Properties predicted by machine learning for possibly hypothetical materials (not calculations)

We ran ML-r2SCAN with hybrid band edges on SiGe covered by Nd0.6Sc0.4O1.5 (remark: a learned potential made the glass; this method failed a lab check; 4f levels left out) and found that its electron barrier is 2.13 eV.
When GaN covered by BeHfO3 is calculated with ML-r2SCAN with hybrid band edges (remark: a learned potential made the glass; this method failed a lab check), the electron barrier is 2.24 eV.
We ran ML-r2SCAN with hybrid band edges on ML WS2 covered by La0.6Zr0.4O1.7 (remark: a learned potential made the glass; this method failed a lab check) and found that its electron barrier is 3.10 eV.
When GaN covered by Ca0.6Ti0.4O1.4 is calculated with ML-r2SCAN with hybrid band edges (remark: a learned potential made the glass; this method failed a lab check), the electron barrier is 1.55 eV.